These calculated values have been blurred a little, so none is exact

At the approximate DFT-HSE06 level, a Si–Ga defect pair (Si_C–Ga_Si) in 4H-SiC (remark: Ga_Si–Si_C(+1) can rearrange into a lower defect; Ga_Si–Si_C can rearrange into a lower defect) shows a complex binding energy for Ga_Si^{×} + Si_C^{•} ⇌ (Ga_Si-Si_C)^{•} (positive if bound) of 1.16 eV.

According to approximate DFT-HSE06, a P–As defect pair (P_Si–As_Si) in α-quartz SiO2 in P3221 (remark: the host may rearrange around As_Si–P_Si(0)) has a complex binding energy for As_Si′ + P_Si^{•} ⇌ (As_Si-P_Si)^{×} (positive if bound) of 1.93 eV.

According to approximate DFT-HSE06, a Zn–B defect pair (Zn_Ga–B_Ga) in wurtzite GaN in P63mc has a complex binding energy for B_Ga^{×} + Zn_Ga′ ⇌ (B_Ga-Zn_Ga)′ (positive if bound) of -0.05 eV.

According to approximate DFT-HSE06, In on Si's site next to Pt on Si's site in diamond cubic Si in Fd-3m has a complex binding energy for In_Si^{×} + Pt_Si^{•} ⇌ (In_Si-Pt_Si)^{•} (positive if bound) of 1.51 eV.

At the approximate DFT-HSE06 level, a H–N defect pair (H_i–N_O) in monoclinic HfO2 (remark: the host may rearrange around N_O–H_i(+5); N_O–H_i(+5) may not be converged) shows a complex binding energy for N_O^{••••} + H_i^{•} ⇌ (N_O-H_i)^{•••••} (positive if bound) of -0.71 eV.

At the approximate DFT-HSE06 level, Fe on Ga's site next to Ge on Ga's site in beta-Ga2O3 in C2/m shows a complex binding energy for Fe_Ga^{•} + Ge_Ga^{•} ⇌ (Fe_Ga-Ge_Ga)^{••} (positive if bound) of -0.39 eV.

According to approximate DFT-HSE06, a N–Ga defect pair (N_i–Ga_Al) in 2H-AlN has a complex binding energy for Ga_Al^{×} + N_i^{•••} ⇌ (Ga_Al-N_i)^{•••} (positive if bound) of 0.28 eV.

According to approximate DFT-HSE06, C on As's site next to Cu on Ga's site in zinc-blende GaAs in F-43m (remark: C_As–Cu_Ga(0) may not be converged) has a complex binding energy for C_As′ + Cu_Ga^{×} + h⁺ ⇌ (C_As-Cu_Ga)^{×} (positive if bound) of -0.43 eV.